Si0.3125Ge0.6875/Ge on ZnSe(110) / ML-HSE06+SOC (remark: this method failed a lab check) / electron barrier from the first layer into the second 0.05 eV
amorphous Ga–Sb–Se–S (7 at.% Ga, 14 at.% Sb, 68 at.% Se and 11 at.% S) / ML-r2SCAN+D3 (remark: a learned potential made the glass) / estimated gap without tail states 1.18 eV
Tl₃Ta/a-HfSiO₄, with 7 O/nm² at the interface / ML-r²SCAN (remark: a learned potential made the glass; this method failed a lab check) / effective work function 4.76 eV
monoclinic Al8 Au8 La2 Ru1 Zn2 [C2/m] / ML-r²SCAN / estimated band gap 0.00 eV